Surrogate-model predictions

compound, symmetry, case, method, remark, result
wurtzite GaN, -, Mn-on-Ga substitution paired with Mn substituting for Ga at nearest-neighbour distance, surrogate HSE06, -, binding energy with the Fermi level at mid-gap 0.56 eV
monoclinic HfO2, -, 1NN complex of Mo substituting for Hf with one Si atom in place of a host Hf atom, estimated HSE06, -, binding energy (positive if they attract) (Fermi level at the host's own trapped hole's level) 0.21 eV
diamond, -, boron atom occupying a carbon site paired with a Co_i interstitial, ML-predicted HSE06, -, binding energy with pair and constituents neutral 5.42 eV
Al2O3, -, "interstitial Co carrying total charge +2, θ-phase", ML-r2SCAN, -, energy barrier for diffusion (excluding formation) 0.47 eV
germanium, -, V_Ge-Cl_i pair, surrogate HSE06, shallow levels aren't counted, 0/-1 charge-state transition energy above the VBM 0.2 eV
SiC, P63mc, "Ba_C bound to a nearest-neighbour C vacancy with charge +2, 4H", ML-predicted r2SCAN, -, activation energy for migration 5.27 eV
zinc-blende AlAs, -, Ta atom at an interstitial site in charge state +2, ML-r2SCAN, -, rate-limiting migration barrier 2.07 eV
zinc-blende GaAs, -, 0 state of Zr_i, estimated r2SCAN, -, migration barrier 1.62 eV